Estimates for ideal, clean interfaces

| Formula | Method | Remark | Work of separation [J/m^2] |
|---|---|---|---|
| tetragonal AlInAs2(001) [zincblende (100)] covered by cubic LuIr2(100) | ML-predicted r2SCAN+rVV10 | this method failed a lab check: work of separation | 2.31 |
| tetragonal Nb3Si(100) covered by rhombohedral LiPb(11-20) | ML-predicted r2SCAN+rVV10 | - | 2.09 |